These calculated values have been blurred a little, so none is exact.

Based on approximate DFT-r2SCAN, the migration barrier in all three dimensions for hafnium interstitial migration in zinc-blende gallium phosphide (F-43m, charge state 0, unpaired electrons: 2) is estimated at about 1.32 eV.
Question: For Cl migration by the interstitial mechanism in SrTiO3 (I4/mcm, tetragonal, charge -1), what is the migration barrier in all three dimensions in approximate DFT-HSE06? Answer: 1.6 eV.
The value we adopt for the approximate DFT-HSE06 migration barrier in all three dimensions of Cd migration by the vacancy mechanism in CaF2 (Fm-3m, fluorite-type, on Ca's site, paired with a vacancy of Ca, charge -2) is 1.85 eV.
If approximate DFT-r2SCAN is used for the phosphorus–vacancy pair moving on the silicon sublattice in orthorhombic nickel monosilicide (Pnma), the resulting migration energy along at least the [0 1 0] direction is about 1.9 eV.
Approximate DFT-r2SCAN energy barrier for migration within the (0 0 1) plane for gallium interstitial migration in hexagonal lanthanum oxide (P-3m1, charge state +1): 1.6 eV.
Using approximate DFT-r2SCAN, we find that the migration barrier in all three dimensions for La migration by the interstitial mechanism in ZnTe (F-43m, zinc-blende, charge +3) (remark: The r2SCAN search in the smaller supercell gave a path whose top lies 0.3 eV above this path's highest saddle in that same cell) is 0.30 eV.
The approximate DFT-r2SCAN number for the energy barrier for migration within the (0 0 1) plane of palladium interstitial migration in wurtzite gallium nitride (P6$_3$mc, charge state 0) is about 0.88 eV.
Approximate DFT-r2SCAN | sulfur interstitial migration in tetragonal tin monoxide (P4/nmm, charge state 0) | energy barrier for migration within the (0 0 1) plane | about 1.07 eV
For the migration barrier in all three dimensions of the indium–vacancy pair moving on the zinc sublattice in zinc-blende ZnTe (F-43m, charge state -1), approximate DFT-r2SCAN yields about 1.57 eV.
The approximate DFT-r2SCAN number for the migration barrier in all three dimensions of phosphorus interstitial migration in wurtzite beryllium oxide (P6$_3$mc, charge state -1) is 1.2 eV.
The energy barrier for migration within the (0 0 1) plane for nickel interstitial migration in rhombohedral lithium tantalate (R3c, charge state 0), according to approximate DFT-HSE06, is about 0.4 eV.
With the approximate DFT-HSE06 functional, the migration barrier in all three dimensions for Mn migration by the interstitial mechanism in ZnSe (F-43m, zinc-blende, charge +2, unpaired electrons: 5) works out to 0.5 eV.
The migration barrier in all three dimensions for Cu migration by the vacancy mechanism in Al (Fm-3m, fcc, on Al's site, paired with a vacancy of Al), according to approximate DFT-r2SCAN, is about 0.4 eV.
